| compound | space group | case | functional | ionization potential [eV] |
|---|---|---|---|---|
| Ca3TeO6 | P21/c | (111) surface | ML-r2SCAN+rVV10 | 5.14 |